These calculated values have been blurred a little, so none is exact.

Here the GB segregation energy E_seg per defect for the S-doped Σ3(111) Cu grain boundary (dopant on the compressed Cu site, large-volume Cu site vacant, 3-fold supercell) is given by approximate r²SCAN as about -0.7 eV.
Estimated barrier height for electrons going from CdTe to BP for the BP(110)/CdTe(110) interface (approximate r2SCAN+rVV10 with HSE06 band edges): 0.09 eV.
This section concerns the Cl interstitial at the interface between Si0.5Ge0.5 and the Si(110) substrate (impurity sheet density 1.19×10¹⁴ cm⁻²) (remark: the alloy is an ordered stand-in), whose segregation energy from bulk Si0.5Ge0.5 in approximate r²SCAN is 0.02 eV.
For the Sm/GaN(10-10) interface (remark: this method failed its lab check; 4f levels left out), we find the approximate r2SCAN with HSE06 band edges n-type SBH to be about 0.68 eV.
The approximate HSE06 value of the partitioning energy (bulk Al0.25Ga0.75N minus bulk GaN) for Fe substituting for Al or Ga at the Al0.25Ga0.75N/GaN(0001) interface (impurity sheet density 2.85×10¹⁴ cm⁻²) is 0.00 eV.
For the segregation energy from bulk Si of Cu as an interstitial at the interface of Si0.75Ge0.25 on Si(110) (0.6×10¹⁴ per cm²) (remark: the alloy is an ordered stand-in), approximate r²SCAN yields about 0.01 eV.
Question: For the Ga(Al)-Ge(Al) complex in α-aluminum oxide (R-3c, rhombohedral) (remark: some electrons of Ga_Al–Ge_Al(-3) may be the host's own; some electrons of Ga_Al(-2) may be the host's own), what is the binding energy of the complex (energy released on pairing) for (Ga(Al)-Ge(Al))³⁻ from Ga(Al)²⁻ + Ge(Al)¹⁻ in approximate PBE0? Answer: -0.61 eV.
In the case of LiPd(10-10) deposited on BeTe(110) (remark: this method failed a lab check: a barrier's change between two metals on one substrate), the p-type SBH from approximate r2SCAN+rVV10 with HSE06 band edges is about 0.6 eV.
Based on approximate HSE06, the migration barrier along [0 0 1] for Ge(i) diffusion in β-gallium(III) oxide (C2/m, monoclinic, charge state +4) (remark: In r2SCAN a form with the displaced host atom further from the guest, or the host further rearranged, lies up to 0.1 eV below the lowest compact form) is estimated at 1.03 eV.
With the approximate r²SCAN functional, the GB segregation energy E_seg per defect for a Σ13(134) grain boundary in Rh with O in hole 2 works out to about -1.33 eV.
Property: metastable ε(1-/2-) − E_v; system: the Ge(Zr)-O(i) complex in m-zirconium dioxide; approximate HSE06 value: about 1.24 eV.
Approximate r²SCAN predicts the ε(1+/1-) − E_v for the Zr(Si)-H(i) complex in alpha-quartz silicon dioxide to be 4.23 eV.
We consider MoSi2N4 on PtTeS, for which the approximate r2SCAN+rVV10 with HSE06 band edges barrier height for electrons going from PtTeS to MoSi2N4 is 1.43 eV.
If you need the electron barrier height shift for Sb substituting for Ge in plane 1 at the interface of amorphous Ti0.62(Si,Ge)0.38 on Si0.5Ge0.5 (site 2, with 1 Ti, 1 Ge and 2 Si neighbors, sample 2), approximate r2SCAN (VASP, relaxed, spin orbit: False) gives about -0.4 eV.
Within the approximate HSE06 approximation, the binding energy of the complex (energy released on pairing) for n-type limit, E_F = E_c for the Au(Si)-Na(i) complex in Si (silicon) takes the value 0.76 eV.
The binding energy of the complex (energy released on pairing) for neutral pair from neutral constituents for the Mg(Al)-V(La) complex in rhombohedral LAO (R-3c, rhombohedral) (remark: the host may rearrange around Mg_Al–v_La(0)), according to approximate HSE06, is 1.30 eV.
